Estimated by a model fitted to DFT

ML-estimated HSE06 gives the Ag_Ga–B_Ga complex in β-gallium oxide (remark: shallow levels aren't counted) a transition level above valence band (+2/+1) of 0.31 eV.